These calculated values have been blurred a little, so none is exact.

Our approximate r2SCAN meta-GGA estimate of the E(Si site, 6th atomic layer of Si) − E(main interface site) for C in place of Ge or Si at the interface of Ge on Si(111) (1.95×10¹⁴ per cm²) is about 0.00 eV.
Within approximate r2SCAN meta-GGA, the ΔE (substituting for Ge in Ge atomic layer 7, with respect to the main interfacial site) for Tl substituting for Ge at the interface between GaAs and the Ge(001) substrate (1.55×10¹⁴ per cm²) comes to 0.56 eV.
If approximate HSE06 hybrid DFT is used for the Ge/Si(110) heterojunction with Ga on an interfacial Ge or Si site (1.59×10¹⁴ per cm²), the resulting energy change on moving the impurity from the main interface site to a substitutional site in the silicon interior is 0.53 eV.
We consider P in place of Ge or Si at the interface of Ge on Si(001) (1.69×10¹⁴ per cm²), for which the approximate HSE06 hybrid DFT energy change on moving the impurity from the main interface site to a substitutional site in the germanium interior is about 0.3 eV.
Approximate r2SCAN meta-GGA | the B-for-Ga or B-for-In substitution at the heterointerface of In0.25Ga0.75N on (0001)-oriented GaN (2.85×10¹⁴ per cm²) | site energy when replacing gallium in the second atomic layer of In0.25Ga0.75N, with the main interface site taken as zero | -0.03 eV
Result for a substitutional Se impurity (Ge or Si site) at the Si0.75Ge0.25-on-Si(110) interface (1.19×10¹⁴ per cm²) (remark: the alloy is an ordered stand-in), approximate r2SCAN meta-GGA level, relative energy (Ge site in bulk-like Si0.75Ge0.25 vs. main interface site): -0.01 eV.
Going by approximate r2SCAN meta-GGA, the relative energy (Al site in bulk-like Al0.5Ga0.5As vs. main interface site) for the Si-for-Al or Si-for-Ga substitution at the heterointerface of Al0.5Ga0.5As on (001)-oriented GaAs (1.56×10¹⁴ per cm²) should be 0.00 eV.
For the E_rel (substitutional, Si atomic layer 2, main interface site = 0) of the Ge/Si(110) heterojunction with B on an interfacial Ge or Si site (1.59×10¹⁴ per cm²), approximate r2SCAN meta-GGA yields about 0.13 eV.
At the approximate r2SCAN meta-GGA level, the energy difference ΔE for Ge-site substitution in the first Ge atomic layer, measured from the main interface site for Sn substituting for Ge at the interface between GaAs and the Ge(001) substrate (1.55×10¹⁴ per cm²) is about 0.02 eV.
[approximate r2SCAN meta-GGA] The energy at an interstitial site in the interface with respect to the main interfacial site for H_i at the Al0.5Ga0.5As/GaAs(001) heterointerface (1.56×10¹⁴ per cm²) is about -0.03 eV.
At the approximate r2SCAN meta-GGA level, the E_rel (substitutional, Ge atomic layer 2, main interface site = 0) for Sn substituting for Ge at the interface between GaAs and the Ge(001) substrate (1.55×10¹⁴ per cm²) is 0.34 eV.
Here the relative energy (Si site in bulk-like Si0.5Ge0.5 vs. main interface site) for a substitutional Be impurity (Ge or Si site) at the Si0.5Ge0.5-on-Si(001) interface (1.69×10¹⁴ per cm²) (remark: the alloy is an ordered stand-in) is given by approximate HSE06 hybrid DFT as about -0.12 eV.
System: the Sn-for-Al or Sn-for-Ga substitution at the heterointerface of AlAs on (001)-oriented GaAs (1.56×10¹⁴ per cm²); functional: approximate HSE06 hybrid DFT; relative energy (Ga site in bulk-like GaAs vs. main interface site): about 0.1 eV.
In the approximate HSE06 hybrid DFT description of the Si-on-Si0.75Ge0.25(001) heterojunction with Be incorporated on an interfacial Ge or Si lattice site (1.66×10¹⁴ per cm²) (remark: the alloy is an ordered stand-in), the E(Si site, Si0.75Ge0.25 atomic layer 3) − E(main interface site) is 0.01 eV.
The approximate r2SCAN meta-GGA prediction for the energy at the P site in the sixth atomic layer of InP relative to the main interface site of the C-for-As or C-for-P substitution at the heterointerface of In0.5Ga0.5As on (001)-oriented InP (1.43×10¹⁴ per cm²) is 0.17 eV.
In the approximate r2SCAN meta-GGA description of interstitial bromine at the interface of germanium grown on (110)-oriented silicon (1.59×10¹⁴ per cm²) (remark: another sort of site lies lower), the energy change on moving the impurity from the main interface site to a substitutional site in the germanium interior is about -0.5 eV.
